Estimates for ideal, clean interfaces

Task: estimate the ML-estimated r2SCAN+rVV10 result for Im-3m Na(111) on Pm-3n V3Sn(111).
Answer: work of separation per unit area 1.14 J/m²

Q: What does ML-estimated r2SCAN+rVV10 give for Pm-3m ScRh3(111) on P6/mmm LaZn5(0001)?
A: The work of separation per unit area is 3.68 J/m².